Machine-learning estimates, not calculations

## R-3m Pt3Te4(0001) on P6322 Ni3N(11-21)
estimated r²SCAN+rVV10 results
work of separation: 1.68 J/m²